| crystal | space group | method | formation enthalpy [eV/atom] |
|---|---|---|---|
| Ta3Al2Ga5Fe5Ir3 | P3m1 | ML-DFT (r2SCAN) | -0.35 |
| H4O10WY2 | P21/c, #14 | ML-r²SCAN+rVV10 | -2.20 |
| PuU2Ba3O9 | C2/m, #12 | ML-r²SCAN+U | -3.46 |
| CdTi2ScF13 | P1, #1 | ML-DFT (PBEsol) | -3.32 |
| AuSiNS | P21/c, #14 | ML-r²SCAN+rVV10 | -0.63 |
| Ho15Au2Ag15S32 | C2/m, #12 | ML-r²SCANh | -1.48 |
| LaZrO4 | P2/c, #13 | ML-DFT (r2SCAN) | -3.42 |
| Au2RhY3 | C2/m, #12 | ML-DFT (r2SCAN) | -0.88 |